Surrogate-model predictions

formula & functional & remark & separation work [J m⁻²] \\
\hline
P2$_1$2$_1$2 Pd$_7$Se$_4$(010)/Ama2 Sr$_2$SnS$_4$(100) junction & estimated r2SCAN+rVV10 & this method failed a lab check: work of separation & 1.02 \\
P4/mmm NbIr(101)/I4$_1$md NbAs(001) junction & estimated r2SCAN+rVV10 & - & 4.61 \\
Pm-3m NiAl(110) on P4/mmm CoPt(100) & estimated r2SCAN+rVV10 & - & 3.47 \\
Immm Ti$_3$B$_4$(001)/Pnma Ni$_2$Si(101) junction & estimated r2SCAN+rVV10 & - & 4.05 \\